A fitted model's guesses for known or invented materials (not calculations).

| Formula | Functional | Remark | Electron barrier from the first layer into the second [eV] |
|---|---|---|---|
| GaAs/In0.1875Al0.8125P on Al0.3125Ga0.6875P(001) | ML-HSE06 + SOC | this method failed a lab check | -0.44 |
| Zn0.25Cd0.75Se/ZnSe0.1875Te0.8125 on ZnTe(001) | ML-HSE06 + SOC | this method failed a lab check | 1.01 |